Source of all values: a machine-learned model estimating the named method's output, not calculations or measurements. Some random noise has been added.

Entry for Ge (Fd-3m) containing a single In atom replacing Ge and substitutional Cu on the Ge site as nearest neighbours: estimated HSE06 pairing energy (isolated neutral defects minus neutral pair, positive if bound) = 0.50 eV.
We consider Ce(001) in contact with Ta2C(01-11) (anti-CdI2 structure) across an interface containing 3.8 F atoms per square nanometre (remark: not checked against measurements), for which the estimated r2SCAN work of adhesion (energy per area to part the interface into relaxed surfaces, leaving the impurity where the energy is lower) is 2.8 J/m².
Evaluating the relaxed work of adhesion for an interface holding C at an areal density of 11.3 nm^-2 between Au(111) and Ti-ended 211 MAX-type Ti2SC(0001) (remark: not checked against measurements) with estimated r2SCAN gives about 0.4 J/m².
Checked the estimated r2SCAN bulk-to-interface transfer energy (dopant energy at the best interface site minus that in the semiconductor) for the Ta_i defect at the interface of Ge(111) with an overlayer of V3Pt (remark: an idealized interface) and got about -3.0 eV.
The work of separation (relaxed, with the impurity staying on whichever surface gives the lower energy) obtained with estimated r2SCAN+rVV10 for the Os(0001)/CrB-type VB(111) junction incorporating 4.8 atoms/nm² of H (remark: this method has passed no lab check, and failed one on pairs that react) is 4.4 J/m².
Method: estimated HSE06; property: pair stabilization energy (energy saved by combining two neutral defects into a neutral complex); structure: Au on the Si sublattice directly beside substitutional Na on the Hf site in hafnon, HfSiO4; value: about 1.43 eV.
Estimated HSE06 predicts the pair binding energy (energy of the isolated neutral defects minus that of the neutral pair) for substitutional S on the C site paired with a single Zr interstitial at nearest-neighbour distance in 3C-SiC to be 0.08 eV.
